# A fitted model's guesses for real and hypothetical materials (not calculations)

With ML-r2SCAN+U, we obtain for LiV(PO4)2 (P21/m) a density of states effective mass for electrons of 7 m_0. Calculations on Sc₂Ag₂TeO₃ (C2) with ML-r2SCAN+rVV10 yield an elastic constant C33 of 138 GPa. Calculations on YAgFr₂Br₆ (Fm-3m) with ML-r2SCAN with spin–orbit coupling yield a valence-band spin-splitting coefficient α of 0.000 eV Å. Calculations on a cubic HfO₂ (110)/La₄Ti₃O₁₂ (0001) heterostructure with ML-r2SCAN+rVV10 with HSE06 band edges yield a barrier height for electrons going from the substrate to the film of 1.8 eV.